Machine-learning estimates for materials that may not exist:

Task: estimate the ML-DFT (r2SCAN) result for SrZn2In in Pnma, no. 62.
Answer: −ε′/ε″ (633 nm) 0.2

Task: estimate the ML-DFT (r2SCAN) result for V2MnIr in F-43m.
Answer: −ε′/ε″ (633 nm) 0.0

Q: What does ML-DFT (r2SCAN) give for Hf2IrSi in R3m, no. 160?
A: The −ε′/ε″ (633 nm) is 0.0.

Task: estimate the ML-r2SCAN+rVV10 result for Ag2SbAsTe4 in P2/m.
Answer: −ε′/ε″ (633 nm) 0.2

Q: What does ML-DFT (r2SCAN) give for CaMgMnZn in F-43m?
A: The −ε′/ε″ (633 nm) is 1.1.

Task: estimate the ML-DFT (r2SCAN) result for Sr2Au4GeCu3 in P-4m2, no. 115.
Answer: −ε′/ε″ (633 nm) 0.7

Q: What does ML-DFT (r2SCAN) give for Ba2AlMg3 in Fmmm, no. 69?
A: The −ε′/ε″ (633 nm) is 0.6.

Q: What does ML-DFT (r2SCAN) give for Sc8Rh2In in C2/m, no. 12?
A: The −ε′/ε″ (633 nm) is 0.1.

Q: What does ML-DFT (r2SCAN) give for Sr3Al3Zn2In in P-4m2, no. 115?
A: The −ε′/ε″ (633 nm) is 0.2.

Q: What does ML-DFT (r2SCAN) give for La4Pd3Ag in Pmm2, no. 25?
A: The −ε′/ε″ (633 nm) is 0.1.

Q: What does ML-DFT (r2SCAN) give for Ag2PtZn in I-4m2, no. 119?
A: The −ε′/ε″ (633 nm) is 0.8.

Task: estimate the ML-DFT (r2SCAN) result for Y2Rh5Mn5 in Pmmm.
Answer: −ε′/ε″ (633 nm) 0.2

Task: estimate the ML-DFT (r2SCAN) result for RuCo2B in Pnma, no. 62.
Answer: −ε′/ε″ (633 nm) 0.2

Task: estimate the ML-DFT (r2SCAN) result for ScHf2N3 in P63/mmc, no. 194.
Answer: −ε′/ε″ (633 nm) 1.8

Q: What does ML-DFT (r2SCAN) give for Hf6Mg2Sc4Ir3 in C2/m, no. 12?
A: The −ε′/ε″ (633 nm) is 0.1.

Task: estimate the ML-DFT (r2SCAN) result for GeIrIn in P-62m, no. 189.
Answer: −ε′/ε″ (633 nm) 0.2